Estimates, from a fitted model

For each compound: ML-estimated melting point T_m [K]; ML-estimated bulk modulus [gigapascals]
RbTcS4 864 15.5
Lu2Sn 2103 70
CeIn2 1540 60
Al2Na 886 49.1
LiPb3 635 34.8
Ce26Ga9Os8 1127 57
PrPtSi 1937 138
CsF4Lu 1238 43.1